According to ML-r2SCAN + spin-orbit coupling, Ta2Mo2O11 (C2) has a r²SCAN bandgap including SOC of 2.64 eV.
According to ML-r2SCAN + spin-orbit coupling, C3H6MnN4O4 (Pca2_1) has a r²SCAN bandgap including SOC of 2.94 eV.
At the ML-r2SCAN + spin-orbit coupling level, CaMg3H2Se3O14 (C2/c) shows a r²SCAN bandgap including SOC of 4.59 eV.
According to ML-r2SCAN + spin-orbit coupling, K4In3Bi3Te4Se6 (P-4) has a r²SCAN bandgap including SOC of 0.99 eV.
According to ML-r2SCAN + spin-orbit coupling, ZnGe2AsP5 (Amm2) has a r²SCAN bandgap including SOC of 0.37 eV.
According to ML-r2SCAN + spin-orbit coupling, CuLaOSe (P2_1) has a r²SCAN bandgap including SOC of 1.71 eV.
According to ML-r2SCAN + spin-orbit coupling, Na4InF7 (P-1) has a r²SCAN bandgap including SOC of 5.74 eV.
According to ML-r2SCAN + spin-orbit coupling, Li5NClBr (Imm2) has a r²SCAN bandgap including SOC of 2.69 eV.
According to ML-r2SCAN + spin-orbit coupling, HgPbCl6 (P-31c) has a r²SCAN bandgap including SOC of 1.70 eV.
At the ML-r2SCAN + spin-orbit coupling level, Na7Li5Tl3Bi3F24 (C2/c) shows a r²SCAN bandgap including SOC of 3.96 eV.
According to ML-r2SCAN + spin-orbit coupling, Cs3Na3MgBr8 (R-3m) has a r²SCAN bandgap including SOC of 4.58 eV.
According to ML-r2SCAN + spin-orbit coupling, Ag2PdO3 (P6_3cm) has a r²SCAN bandgap including SOC of 0.49 eV.
At the ML-r2SCAN + spin-orbit coupling level, RaVS3 (Cmc2_1) shows a r²SCAN bandgap including SOC of 0.58 eV.
At the ML-r2SCAN + spin-orbit coupling level, Mg8As5H2 (I41/acd) shows a r²SCAN bandgap including SOC of 0.99 eV.
According to ML-r2SCAN + spin-orbit coupling, Ra2Ag2SbP (P-6m2) has a r²SCAN bandgap including SOC of 0.11 eV.
At the ML-r2SCAN + spin-orbit coupling level, BaZnPI (P-1) shows a r²SCAN bandgap including SOC of 1.40 eV.